ML-r²SCAN+rVV10 gives amorphous C80H20 at 2.236 g/cm³ (remark: a learned potential made the glass) a formation energy relative to the pure elements of 0.39 eV per atom.

ML-DFT (r2SCAN) gives amorphous SiO2/HfO2 with an oxide layer of 50% Mg and 50% V, at 10.9×10¹⁴ cations/cm² (remark: a learned potential made the glass; this method failed a lab check; the HfO2 is largely crystalline) a Vth change of -0.202 V.

ML-DFT (r2SCAN) predicts that Ni3Al4Ge2 (C2/m) has a heat of formation of -0.36 eV per atom.

ML-DFT (r2SCAN) gives amorphous In45Sn41Ge14 oxide (remark: a learned potential made the glass) a static dielectric constant of 14.6.